Properties predicted by machine learning for possibly hypothetical materials (not calculations)

[ML-r2SCAN] Ag2TiTeO6 (P2_1): polaronic hole mass = 9 m_0
[ML-r2SCAN+rVV10 and r2SCAN] AlS2 (C2/m): polaronic hole mass = 1.3 m_0
[ML-r2SCAN+rVV10 and r2SCAN] Ba4Ca7ZnS12 (P-3m1): polaronic hole mass = 1.9 m_0
[ML-r2SCAN+rVV10 and r2SCAN] C5H12AuIN2S (P-1): polaronic hole mass = 5 m_0
[ML-r2SCAN] SrMg2CrN4 (Pmn2_1): polaronic hole mass = 3.2 m_0
[ML-r2SCAN] K2ZrTeO6 (P2_1/m): polaronic hole mass = 12 m_0
[ML-r2SCAN] CaBe2MoW2N8 (Pmn2_1): polaronic hole mass = 2.9 m_0
[ML-r2SCAN] LaSc2N3 (Pm): polaronic hole mass = 0.9 m_0
[ML-r2SCAN] Al2Ge2O7 (Fd-3m): polaronic hole mass = 6 m_0
[ML-r2SCAN+rVV10 and r2SCAN] antimony trisulfide (P-1): polaronic hole mass = 1.7 m_0
[ML-r2SCAN+rVV10 and r2SCAN] Sb2S2Se (R3m): polaronic hole mass = 0.7 m_0
[ML-r2SCAN] NaLiAgSb (P6_3/mmc): polaronic hole mass = 0.32 m_0
[ML-r2SCAN+rVV10 and r2SCAN] ZrSn7S7O9 (P-31m): polaronic hole mass = 4 m_0
[ML-r2SCAN+rVV10 and r2SCAN] Si2Se3O (Pm): polaronic hole mass = 1.6 m_0
[ML-r2SCAN] K4Cr2O7 (C2): polaronic hole mass = 11 m_0
[ML-r2SCAN+rVV10 and r2SCAN] In4S3 (Cmc21): polaronic hole mass = 0.7 m_0
[ML-r2SCAN] KLiZrS3 (Cmcm): polaronic hole mass = 1.6 m_0
[ML-r2SCAN] BaGeN2 (Cmce): polaronic hole mass = 2.6 m_0
[ML-r2SCAN] Na2Mg(CO3)2 (R-3): polaronic hole mass = 18 m_0
[ML-r2SCAN+rVV10 and r2SCAN] YGaN2 (Pmma): polaronic hole mass = 1.0 m_0
[ML-r2SCAN] ordered Al0.25In0.5Ga0.25P (Pna2_1): polaronic hole mass = 0.5 m_0
[ML-r2SCAN] CaZnO2 (I-42d): polaronic hole mass = 6 m_0
[ML-r2SCAN+rVV10 and r2SCAN] CaYSeSF (P222_1): polaronic hole mass = 1.6 m_0
[ML-r2SCAN] BaMg2Hf2O7 (I4/mmm): polaronic hole mass = 5 m_0